Approximate values: calculated results with some random noise added.

The Eb for neutral defects (positive if bound) that approximate HSE06 assigns to an interstitial hydrogen atom complexed with beryllium replacing boron in zinc-blende boron nitride is about 6.0 eV.
With approximate r2SCAN, the single-vacancy formation energy for the manganese–vacancy pair moving on the iridium sublattice in Ir (iridium) (Fm-3m, #225, fcc) is about 1.65 eV.
Question: For Sn on Si's site next to interstitial K in alpha-quartz SiO2 (P3221) (remark: the host may rearrange around Sn_Si–K_i(-1); the host may rearrange around K_i(-1)), what is the Eb for Sn_Si^{0} + K_i^{-} → (Sn_Si-K_i)^{-} (positive if bound) in approximate r2SCAN? Answer: 5.01 eV.
What does approximate HSE06 + SOC give for the energy change on segregation from the bulk of an amorphous Ti0.50Si0.50 contact on Si (sample 15) with Ga in place of the Si atom at site 4 in the film (adjacent to 6 Ti and 2 Si)? -1.11 eV.
The approximate HSE06 E_CBM - E(-/0) for an interstitial lithium atom complexed with lanthanum replacing hafnium in monoclinic hafnia (P21/c, #14) (remark: some electrons of La_Hf–Li_i(-1) may be the host's own) is about -0.2 eV.
Evaluating the highest TS energy among impurity hops for the fluorine–vacancy pair moving on the oxygen sublattice in Al2O3 (aluminum oxide) (C2/m, #12, θ-phase, +1 charge state) (remark: At the highest saddle the closed shell isn't the lowest electronic state) with approximate r2SCAN gives 4.23 eV.
Density functional theory with approximate r2SCAN puts the metastable E(4-/3-) - E_VBM for an oxygen interstitial complexed with an oxygen interstitial in cubic yttria (remark: O_i–O_i(-4) is lower with its parts further apart) at about 1.82 eV.
Approximate HSE06 energy barrier for three-dimensional migration for migration of the nickel interstitial in InGaAs2 (P-4m2, #115, ordered zinc-blende, neutral): about 0.57 eV.
If approximate r2SCAN is used for Mg_Ge or Mg_Si at the Ge/Si(110) interface (0.8 x 10^14 cm^-2), the resulting interfacial segregation energy (Si bulk reference) is about -0.99 eV.
The approximate r2SCAN prediction for the segregation energy E_seg from the In0.25Ga0.75As interior of interfacial Zn occupying Ga or In lattice sites in the In0.25Ga0.75As/GaAs(001) heterostructure (0.78 x 10^14 cm^-2) is about -0.02 eV.
In the case of magnesium replacing aluminum complexed with calcium replacing aluminum in wurtzite aluminum nitride, the E(2-/-) - E_VBM from approximate r2SCAN is about 1.17 eV.
